Al2O3 with a Tc3Sn metal gate by ML-r2SCAN meta-GGA (remark: a learned potential made the glass; this method failed a lab check) => eWF 4.3 eV
Sr3La(SiN2)2F5 [Cm, no. 8], Sr_i migration, ion charge: 2, path: the easiest by ML-r2SCAN on a learned potential's paths => diffusion energy barrier 0.9 eV